Output of a DFT surrogate for known or invented materials

| compound | space group | theory | lowest plasmon frequency [eV] |
|---|---|---|---|
| URuTe | P4/nmm | ML-r²SCAN+rVV10 | 16.9 |
| Fe2CoNi2Te | P6_3/m | ML-r2SCAN | 16.5 |